A fitted model's guesses for known or invented materials

With ML-r²SCAN+U and HSE06, we obtain for FeMnSi$_2$O$_6$ (P2$_1$/m, No. 11) an electronic contribution to the dielectric constant of 3.06.
Calculations on H$_{14}$C$_9$NO$_5$ (C2/m, No. 12) with ML-DD-r²SCANH with spin-orbit coupling yield an estimated energy gap of 5.91 eV.
With ML-r2SCAN meta-GGA, we obtain for GaTl$_7$HfCa$_{35}$Te$_{14}$ (I4/mcm, No. 140) a K$_0$ of 34.5 GPa.
Calculations on amorphous Sb17Ta13Se33S37 with ML-r²SCAN+rVV10 (remark: a learned potential made the glass) yield a formation energy of -0.39 eV per atom.